Surrogate-model predictions

Compound, Theory, Remark, Work of separation [J/m²]
Pm(0001)/Cr5B3(001) stack, ML-estimated r²SCAN+rVV10, -, 3.7
P-31m Ta2N(10-10) on P-3m1 Cs2PtC2(11-20), ML-estimated r²SCAN+rVV10, this method failed a lab check: work of separation, 1.6
FeSn(20-21)/Bi2O2Se(112) stack, ML-estimated r²SCAN+rVV10, this method failed a lab check: work of separation, 1
MgAg(110)/Si(110) stack, ML-estimated r²SCAN+rVV10, this method failed a lab check: work of separation, 2.1
LuMg(100)/Nb3Te(111) stack, ML-estimated r²SCAN+rVV10, -, 3.1
MgCu2(111)/hexagonal La(0001) stack, ML-estimated r²SCAN+rVV10, -, 2.6
Cu2HgGeS4(001)/NaCl(100) stack, ML-estimated r²SCAN+rVV10, -, 0.4
PtF4(010)/La4Ti3O12(01-12) stack, ML-estimated r²SCAN+rVV10, -, 1.6
Bi2Al4O9(010)/tetragonal BaTiO3(110) stack, ML-estimated r²SCAN+rVV10, -, 0.6
VNi3(112)/VN(100) stack, ML-estimated r²SCAN+rVV10, -, 2.8
LiGa(111)/Ti3Al(0001) stack, ML-estimated r²SCAN+rVV10, -, 1.9
Zn(0001) on a Ni2Si(210) substrate, ML-estimated r²SCAN+rVV10, "this method has passed no lab check, and failed one on pairs that react", 2.3